Formula, Space group, System, Method, Ionization potential (IP) [eV]
CaSe2O5, Pbcn, "(010) surface, from the bulk band edges", ML-HSE06 hybrid DFT, 7.52
(001) C14H10Li2O6 surface, P21/c, from the bulk band edges, ML-HSE06 hybrid DFT, 6.01
(11-1) C15H12N2O surface, P-1, from the bulk band edges, ML-r2SCAN meta-GGA, 5.41
(210) lutetium disilicate surface, Pnma, from the bulk band edges, ML-r2SCAN meta-GGA, 7.64
(100) Li2GeTe2Se surface, Cmc21, from the bulk band edges, ML-r2SCAN+rVV10, 5.37
BiAlS3, C2/m, "(20-1) surface, from the bulk band edges", ML-r2SCAN meta-GGA, 6.15
lithium silver technetium fluoride (LiAgTcF6), P-31c, "(0001) facet, from the bulk band edges", ML-HSE06 hybrid DFT, 7.23
Li4Be2SnSi6O18·2H2O, C2/c, "(100) surface, from the bulk band edges", ML-r2SCAN meta-GGA, 7.40
zinc zirconium nitride (ZnZrN2), I41/amd, "(001) facet, from the bulk band edges", ML-r2SCAN meta-GGA, 4.10
Ba2SnTe2S2, P21/m, "(001) surface, from the bulk band edges", ML-HSE06 hybrid DFT, 3.91
(100) Ca2SiO3Cl2 surface, I4/m, from the bulk band edges, ML-HSE06 hybrid DFT, 7.32
ZnNb2O(P4O13)(P2O7), C2/m, "(110) surface, from the bulk band edges", ML-HSE06 hybrid DFT, 10.75
lithium gold sulfide (Li3AuS2), Ibam, "(121) facet, from the bulk band edges", ML-HSE06 hybrid DFT, 4.99
(101) LaCrGeO5 surface, Pbam, from the bulk band edges, ML-HSE06 hybrid DFT, 6.12
calcium iron oxide (Ca2Fe3O8), C2/m, "(11-1) facet, from the bulk band edges", ML-r2SCAN meta-GGA, 5.82
Bi4(P2O6)3, P21/c, "(001) surface, from the bulk band edges", ML-HSE06 hybrid DFT, 6.64
(112) Cs3Al7In2B7As17 surface, P-4m2, from the bulk band edges, ML-HSE06 hybrid DFT, 4.70
potassium silver selenide (KAg3Se2), C2/m, "(010) facet, from the bulk band edges", ML-r2SCAN+rVV10, 4.72
KUSiO5(OH), P21, "(001) facet, from the bulk band edges", ML-r2SCAN meta-GGA, 6.22
Sr2LaAg5S6, C2/m, "(31-1) surface, from the bulk band edges", ML-r2SCAN meta-GGA, 4.94
(20-1) Ca2Mg(BO3)2 surface, C2/m, from the bulk band edges, ML-HSE06 hybrid DFT, 7.32
(11-20) Cd5TeS4 surface, R3m, from the bulk band edges, ML-HSE06 hybrid DFT, 5.35
(01-1) Sr3(CO3)Cl4 surface, P1, from the bulk band edges, ML-HSE06 hybrid DFT, 7.57
gallium aluminum antimonide (Ga3AlSb4), I-42m, "(112) facet, from the bulk band edges", ML-HSE06 hybrid DFT, 4.88